Output of a DFT surrogate for materials that may not exist:

According to ML-r²SCAN+rVV10, KYbSe₂ (P6₃/mmc, No. 194) (300 K) has a median mean free path of heat-carrying phonons of 23.1 nm.
At the ML-DFT (r2SCAN) level, CaGe(BO3)2 (R-3) (at 300 K) shows a median mean free path of heat-carrying phonons of 40 nm.
According to ML-r²SCAN+U, BiNbTeO₆ (P-31c, No. 163) (300 K) has a median mean free path of heat-carrying phonons of 2.23 nm.
According to ML-DFT (r2SCAN), Cs₄OAt₂ (Pbam, No. 55) (300 K) has a median mean free path of heat-carrying phonons of 5.6 nm.
At the ML-r²SCAN+rVV10 level, ordered Mg₀.₅Hg₀.₅As₂ (C2, No. 5) (300 K) shows a median mean free path of heat-carrying phonons of 37 nm.
According to ML-DFT (r2SCAN), KSrTiTaO₆ (F-43m, No. 216) (300 K) has a median mean free path of heat-carrying phonons of 3.20 nm.
According to ML-r²SCAN+rVV10, Sr₂AlSbTe₅ (Cmc2₁, No. 36) (300 K) has a median mean free path of heat-carrying phonons of 10.0 nm.
At the ML-DFT (r2SCAN) level, Ba9H16C9N3ClO2 (C2/m) (at 300 K) shows a median mean free path of heat-carrying phonons of 13.0 nm.
At the ML-r²SCAN+U level, Cd₂Te₃O₈ (P6₃mc, No. 186) (300 K) shows a median mean free path of heat-carrying phonons of 14.0 nm.
At the ML-DFT (r2SCAN) level, W₂RhF₆ (Pnnm, No. 58) (300 K) shows a median mean free path of heat-carrying phonons of 28.8 nm.
At the ML-DFT (r2SCAN) level, Nd₄O₄S₃ (Amm2, No. 38) (300 K) shows a median mean free path of heat-carrying phonons of 39 nm.
At the ML-DFT (r2SCAN) level, Sr₂LaGdO₅ (P2₁, No. 4) (300 K) shows a median mean free path of heat-carrying phonons of 8.6 nm.